# Properties predicted by machine learning for possibly hypothetical materials (not first-principles results)

[ML-r2SCAN+rVV10] scandium trialuminide (111) in contact with dinickel silicide (101) (remark: this method failed a lab check): work of separation = 3.27 J/m²